Surrogate-model predictions for known or invented materials (not simulated directly):

[ML-r2SCAN+rVV10] Sc5Si3(0001) on a B6O(0001) substrate (remark: this method failed a lab check): separation work = 3.80 J/m^2